Machine-learning estimates, not calculations

Within ML-estimated HSE06, the Zr–H complex (Zr_Zn–H_i) in zincite (ZnO) is found to have a pairing energy for (Zr_Zn-H_i)⁺ formed from Zr_Zn²⁺ + H_i⁺ + 2 e⁻ (isolated defects minus complex) of -0.37 eV.

Within ML-HSE06, the Nb–H complex (Nb_Hf–H_i) in orthorhombic HfO2 [Pca21, No. 29] is found to have a pairing energy for (Nb_Hf-H_i)³⁻ formed from Nb_Hf²⁻ + H_i⁻ (isolated defects minus complex) of 0.29 eV.

The Sc–Fe complex (Sc_Sn–Fe_i) in rutile SnO2 was studied in ML-HSE06, where its pairing energy for (Sc_Sn-Fe_i)⁺ formed from Sc_Sn⁻ + Fe_i²⁺ (isolated defects minus complex) equals 1.5 eV.

Within surrogate HSE06, the Ga–Mn complex (Ga_Sn–Mn_i) in α-SnO [P4/nmm, No. 129] is found to have a pairing energy for neutral pair from neutral constituents (isolated defects minus complex) of 1.21 eV.

The Ba–W complex (Ba_Zr–W_Zr) in monoclinic ordered Hf0.5Zr0.5O2 [Pc, No. 7] (ordered alloy structure) was studied in ML-predicted HSE06, where its pairing energy for (Ba_Zr-W_Zr)⁰ formed from Ba_Zr²⁻ + W_Zr²⁺ (isolated defects minus complex) equals 0.99 eV.

The Mg–C complex (Mg_Ga–C_i) in zinc-blende GaP [F-43m, No. 216] was studied in ML-HSE06, where its pairing energy for n-type limit, E_F = E_c (isolated defects minus complex) equals -0.48 eV.

Within ML-HSE06, the As–vacancy complex (As_In–Vac_In) in zinc-blende InP is found to have a pairing energy for (As_In-Vac_In)⁻ formed from As_In⁺ + Vac_In²⁻ (isolated defects minus complex) of 1.47 eV.

Within ML-predicted HSE06, the N–Sr complex (N_O–Sr_Al) in corundum (Al2O3) is found to have a pairing energy for (N_O-Sr_Al)³⁺ formed from N_O³⁺ + Sr_Al⁰ (isolated defects minus complex) of 2.76 eV.